Surrogate-model predictions for known or invented materials (not first-principles results):

| Crystal | Symmetry | Functional | States at the Fermi level [per eV per atom] |
|---|---|---|---|
| AsSrTe3 | P21/m | ML-r2SCAN+rVV10 | 0.301 |
| WRu2Ir | Cmcm | ML-r²SCAN | 0.604 |
| La$_{4}$Ru$_{2}$Cl | R$\bar{3}$m, #166 | ML-r2SCAN+rVV10 | 0.526 |
| YAu$_{2}$Zn$_{5}$ | Immm, #71 | ML-r²SCAN | 0.340 |
| Ca$_{2}$Pt$_{4}$ZnAl$_{3}$ | P$\bar{4}$m2, #115 | ML-r²SCAN | 0.366 |
| CaLa$_{14}$As$_{6}$P$_{9}$ | P$\bar{3}$m1, #164 | ML-r2SCAN+rVV10 | 0.237 |
| AuIrIn | P-6m2 | ML-r²SCAN | 0.420 |
| ZnCr3Mn8 | P4/mbm | ML-r²SCAN | 0.541 |